Estimates, from a fitted model

# ML-estimated θ_D [kelvin]; ML-estimated formation enthalpy [eV/atom]; ML-estimated atomic volume Ω [Å³]; ML-estimated room-temperature thermal conductivity [W/(m K)]; ML-estimated shear modulus [GPa]
K5P2As: 220, -0.53, 32.0, 0.9, 9.5
Au<sub>0.43</sub>Pt<sub>0.57</sub>Te<sub>2</sub>: 190, -0.20, 25.6, 1.5, 27.0
MgGe: 350, -0.21, 20.3, 15, 31.4
Yb2CoSe4: 200, -1.4, 23.5, 1.4, 25.5
RuPt<sub>2</sub>: 360, 0.01, 14.53, 90, 133
SrAgGe<sub>2</sub>: 270, -0.42, 23.0, 12, 32.3
ErNbNi<sub>4</sub> (F-43m, #216): 360, -0.37, 14.04, 17, 73
HoMn<sub>2</sub>Ge<sub>2</sub> (I4/mmm, #139): 330, -0.54, 17.28, 4.9, 53
Pb<sub>0.48</sub>Bi<sub>1.52</sub>Pd: 160, -0.24, 24.6, 17, 21.1
ErAl<sub>7</sub>Cu<sub>3</sub>: 460, -0.33, 15.76, 37, 67
Ir<sub>0.522</sub>F<sub>0.058</sub>Rh<sub>0.36</sub>Te<sub>2</sub> (Pa-3, #205): 230, -0.39, 23.3, 3.5, 45.4
SrSi<sub>0.5</sub>Ge<sub>2.5</sub>Pd: 280, -0.57, 20.1, 25, 35.2
Ba<sub>2</sub>P<sub>2</sub>Sb<sub>2</sub>OF<sub>2</sub>: 230, -2.1, 23.2, 1.4, 24.1
TbMn<sub>4</sub>P<sub>4</sub>: 430, -0.8, 15.08, 3.5, 70
TlInS1.96Te0.04: 180, -0.62, 24.8, 0.74, 16.8
tetragonal HoSi₂Mo₂N (#123): 440, -0.8, 14.72, 15, 109
Rh<sub>4</sub>Re<sub>2</sub>Eu<sub>8</sub>: 150, -0.29, 25.9, 2.5, 19.6
Al<sub>2</sub>ZnSe<sub>2</sub>S<sub>2</sub>: 320, -1.2, 22.2, 2.9, 28.8
SmGa<sub>2</sub>Ir<sub>2</sub>: 220, -0.74, 18.10, 21, 40.9
SmBiS<sub>2</sub>O: 230, -1.8, 21.6, 1.8, 32.9
ErB₂C: 570, -0.59, 10.67, 30, 115
KSi<sub>2</sub>As<sub>2</sub>: 270, -0.39, 25.5, 4.5, 19.8
Ca2GdTaO6: 460, -3.5, 13.28, 2.3, 79
PdAs<sub>3</sub>: 280, -0.23, 19.40, 11, 44.7
Nd2Hf1.9Zr0.1S7: 290, -2.1, 21.7, 1.0, 41.1
RbCoBr<sub>3</sub> (Pm-3m, #221): 150, -1.3, 29.4, 0.9, 8.4
B<sub>0.32</sub>Hf<sub>0.68</sub>: 350, -0.56, 16.12, 28, 97
MnO2P2Sr2Zn2: 290, -1.6, 16.86, 2.4, 46.4
NbS<sub>1.16</sub>Te<sub>0.84</sub>: 210, -0.9, 22.3, 6.4, 25.4
Ba<sub>6</sub>Ce<sub>3</sub>Se<sub>2</sub>S<sub>10</sub>: 230, -2.4, 28.9, 1.1, 24.1
VSn<sub>2</sub>B<sub>2</sub>: 450, -0.24, 13.97, 18, 89
LuNi<sub>2</sub>B<sub>2</sub>O: 420, -1.2, 10.45, 19, 91